| Compound | Symmetry | Functional | Formation energy [eV/atom] |
|---|---|---|---|
| Ge8H10BrN3O2 | Cc | ML-r2SCAN+rVV10 | -0.3 |